Read every value below as a machine-learned estimate of what the stated method would give, not as a calculation or measurement. Some random noise has been added.

With ML-predicted HSE06, the E$_{bind}$ for neutral pair from neutral constituents (energy released on pairing) for a pair made of a gallium-on-silicon substitution and a lanthanum-on-silicon substitution in zinc-blende SiGe (F$\bar{4}$3m, an ordered alloy) is 0.4 eV.
Result for the defect in germanium made by adding the Ta interstitial to the vacancy-centred N2V cluster, ML-predicted HSE06 level, capture energy (drop in energy on adding one neutral interstitial to the neutral cluster): 5.3 eV.
We report the ML-predicted HSE06 interstitial binding energy (relative to the existing neutral cluster and a distant neutral interstitial, positive if bound) for a single Co interstitial trapped by the BeV complex in Si as about 3.5 eV.
This section concerns an interstitial C atom bound to a dopant-vacancy complex of composition As2V in diamond-cubic Ge (Fd-3m) (remark: all defects neutral), whose stepwise interstitial binding energy in ML-predicted HSE06 is 2.9 eV.
Turning to the Hf-Hf pair (Hf_i–Hf_Si) in zinc-blende SiGe (an ordered alloy), the ML-predicted HSE06 Eb (energy released on pairing) for neutral defects amounts to 2.01 eV.
According to ML-predicted HSE06, the interstitial trapping energy (energy before capture minus energy after, neutral charge states throughout) for an interstitial Ag atom trapped by the In3V complex in Si-I equals 2.57 eV.
Question: For the In4V complex in diamond-cubic Ge (Fd-3m, No. 227) after capturing interstitial S, what is the sequential binding energy (energy with which the preformed neutral cluster holds one further neutral interstitial) in ML-predicted HSE06? Answer: 4.0 eV.
In the case of La on Si's site next to Te on Si's site in diamond cubic Si (Fd-3m), the Eb for neutral defects (energy cost of separating the pair) from ML-predicted HSE06 is 2.47 eV.
The ML-predicted HSE06 data give the incremental binding energy (separate cluster and interstitial minus the combined complex, all neutral) for the defect in diamond-cubic Ge (Fd-3m) made by adding one Zr atom in an interstitial position to a vacancy whose nearest neighbours include four Sn as 1.9 eV.
If you need the pairing energy for neutral pair from neutral constituents (positive means attraction) for the complex formed by a sulfur substitutional and the chlorine interstitial in Si-I, ML-predicted HSE06 gives 1.85 eV.
Question: For the complex formed by cobalt on a lattice site and the silver interstitial (Co$_{\mathrm{Si}}$–Ag$_{\mathrm{i}}$) in diamond cubic Si, what is the complex binding energy (neutral defects, energy cost of separating the pair) in ML-predicted HSE06? Answer: 1.75 eV.
In this work, the binding energy (positive if they attract) (between neutral defects) for the Crᵢ–Hᵢ complex in silicon-I at the ML-predicted HSE06 level is 1.4 eV.
Modelling a vacancy decorated with four Zn on adjacent substitutional sites in diamond cubic Si (Fd-3m) with ML-predicted HSE06, one finds that the overall cluster binding energy (all species neutral, positive when more stable than the fully separated parts) is 6.6 eV.
This section concerns a vacancy with four Sn on neighbouring lattice sites in Si-I after capturing interstitial N, whose attachment energy (one extra neutral interstitial joining a neutral cluster, positive if bound) in ML-predicted HSE06 is about 2.3 eV.
We consider the Fe_Si-Sn_Si associate in zinc-blende SiGe (an ordered alloy), for which the ML-predicted HSE06 binding energy (neutral pair from neutral constituents, positive = bound) is about -0.1 eV.
Note on a monovacancy with two Zn substituted in its first shell in silicon with Pt at an interstitial site attached (remark: all defects neutral): incremental interstitial binding energy with ML-predicted HSE06 is about 3.63 eV.
